Surrogate-model predictions

estimated r2SCAN+rVV10 gives I4/mmm WSi2(110) on Pm-3m MgPd(100) a work of separation of 3.31 J/m².
estimated r2SCAN+rVV10 predicts that Sr(111) on Pb-ended PbTiO3(100) (tetragonal perovskite structure) (remark: this method failed a lab check: a work of adhesion's change between two substrates) has a work of separation of 1.02 J/m².
estimated r2SCAN+rVV10 predicts that tetragonal PdHg(110) on top of cubic NdZn(111) has a work of separation of 2.55 J/m².
estimated r2SCAN+rVV10 gives trigonal CaMg2Sb2(0001) on top of trigonal zirconium disulfide (0001) a work of separation of 0.48 J/m².
estimated r2SCAN+rVV10 predicts that tetragonal Hf5Te4(100) on top of cubic cadmium telluride (110) (remark: this method failed a lab check: work of separation) has a work of separation of 0.4 J/m².
estimated r2SCAN+rVV10 predicts that a cobalt aluminide (110) coating on indium oxide (01−12) (corundum type) (remark: this method failed a lab check: a work of adhesion's change between two substrates) has a work of separation of 2.12 J/m².
estimated r2SCAN+rVV10 gives hexagonal tungsten diselenide (0001) on top of rhombohedral indium fluoride (01-12) a work of separation of 0.29 J/m².
estimated r2SCAN+rVV10 gives cubic platinum(111) on top of orthorhombic BiTi8O7(010) a work of separation of 3.62 J/m².
estimated r2SCAN+rVV10 gives a rhenium(0001) coating on fluorite-structured calcium fluoride (111) (remark: this method failed a lab check: a work of adhesion's change between two substrates) a work of separation of 0.55 J/m².
estimated r2SCAN+rVV10 predicts that cubic yttrium antimonide (100) on top of tetragonal tin dioxide (100) (remark: this method failed a lab check: work of separation) has a work of separation of 1.01 J/m².
estimated r2SCAN+rVV10 gives cubic cobalt(110) on top of tetragonal titanium diantimonide (101) a work of separation of 3.2 J/m².
estimated r2SCAN+rVV10 gives cubic yttrium sesquicarbide (110) on top of cubic silver(110) a work of separation of 1.97 J/m².
estimated r2SCAN+rVV10 gives an aluminum(111) coating on orthorhombic perovskite-structured lanthanum gallate (120) (remark: this method failed a lab check: a work of adhesion's change between two substrates) a work of separation of 1.24 J/m².
estimated r2SCAN+rVV10 gives P6/mmm YB2(10-11) on C2/m Ni3Sn4(001) a work of separation of 2.26 J/m².
estimated r2SCAN+rVV10 predicts that tetragonal titanium trialuminide (101) on top of cubic palladium(111) has a work of separation of 4.68 J/m².
estimated r2SCAN+rVV10 predicts that tetragonal titanium aluminide (101) on top of hexagonal rhenium(0001) has a work of separation of 5.26 J/m².